Output of a DFT surrogate.

Calculations on AsP₃Se₂O₈ in P1̄ with ML-r2SCAN yield a sum of IR intensities of 12309 km/mol.
Calculations on Ca2Mg12Sr7 in P-3 with ML-r2SCAN yield a bulk modulus of 22 GPa.
With ML-r2SCAN, we obtain for CuInZn₂ in Fm3̄m a small-sphere absorption in water over the 700–1350 nm range of 1.79 μm²/μm³.
Calculations on C₅H₃CdS₅O₂ in P2₁/c with ML-r2SCAN+rVV10 shifted to the HSE06 gap yield an Abbe coefficient of 13.1.
With ML-r2SCAN, we obtain for Sc5B4P4O4Cl2 in I4/mmm a stiffness matrix element C44 of 11.0 GPa.
Calculations on CuCd₃O₄ in Pm with ML-r2SCAN+U yield an energy by which FM order is favored over the best competing order of -8 meV per magnetic atom.
With ML-r2SCAN+U and HSE06, we obtain for Hf₇MoO₁₆ in P1 a piezoelectric voltage constant g33 maximized over crystal orientation of 17 mV m/N.
Calculations on Nb₉Mn₂Ge₈ in P4̄2₁m with ML-r2SCAN yield a free-carrier plasma energy without interband screening of 1.95 eV.
With ML-r2SCAN, we obtain for Mg3Sc4N2 in P63/mmc a density of states at the Fermi level of 0.495 per eV per atom.
Calculations on PC in I41md with ML-r2SCAN yield a Frohlich coupling strength for holes of 0.123.
Calculations on P4/nmm PbBrF(001) on P-3m1 SnSe2(0001) with ML-r2SCAN+rVV10 yield a shortest nearest-neighbor distance across the interface of 3.66 Å.
With ML-r2SCAN+U, we obtain for YCo₃O₆ in C2/m a vibrational Helmholtz energy A_vib at 600 K of -3 meV atom⁻¹.